Estimated by a model fitted to DFT

| crystal | theory | remark | result |
|---|---|---|---|
| TiSi(110) (FeB structure)/Os(0001) interface | ML-r²SCAN+rVV10 | this method has passed no lab check, and failed one on pairs that react | interface separation energy 4.15 J/m^2 |
| Ta<sub>2</sub>AlC(0001) [P6<sub>3</sub>/mmc] on top of TiB<sub>2</sub>(10-11) [P6/mmm] | ML-r²SCAN+rVV10 | - | work of separation per unit area 4.99 J/m^2 |